Neural-network predictions (not calculations)

We ran ML-HSE06 on the hydrogen interstitial in cuprite (copper(I) oxide) (remark: further charges may be stable) and found that its (0/-1) defect level below the bottom of the conduction band is 0.72 eV.